# Properties predicted by machine learning for known or invented materials (not calculations)

ML-r2SCAN+rVV10 run on HfRb₂Si₂Se₅ (No. 148) finished: shear modulus of elasticity = 14 GPa
ML-r2SCAN with hybrid band edges run on amorphous Al0.8Ti0.2O1.6 on 4H-SiC (remark: a learned potential made the glass; this method failed a lab check) finished: band offset CBM(Al₀.₈Ti₀.₂O₁.₆) − CBM(4H-SiC) = 0.5 eV
ML-r2SCAN+rVV10 run on ordered Sr₀.₅Ca₀.₅Zn (No. 160) finished: intraband plasma frequency = 4.2 eV
ML-r2SCAN+rVV10 run on CaHf7Cr14B3Te43 (P3m1) finished: K0 = 31 GPa
ML-r²SCAN run on Ti2Cu3Si (Fd-3m) finished: intraband plasma frequency = 2.6 eV
an ML model of the study of adsorption in HSE06+D4 (starting from r2SCAN+rVV10's structures) run on (101) Pt₃NiTe₈ surface (No. 12) finished: HSE06+D4 adsorption energy of hydrogen = 0.0 eV
an ML model of a dielectric-dependent hybrid with spin–orbit coupling run on junction between NaTa₀.₂₅Sb₀.₇₅O₃ and LaAl₀.₇₅Y₀.₂₅O₃, (001) orientation, at the in-plane lattice constant of AgNbO₃ (remark: this method failed a lab check) finished: band offset VBM(NaTa₀.₂₅Sb₀.₇₅O₃) − VBM(LaAl₀.₇₅Y₀.₂₅O₃) = -0.6 eV
ML-r2SCAN with hybrid band edges run on Ge with a Zr₀.₇La₀.₃O₁.₈₅ overlayer (remark: a learned potential made the glass; this method failed a lab check) finished: band offset CBM(Zr₀.₇La₀.₃O₁.₈₅) − CBM(Ge) = 2.4 eV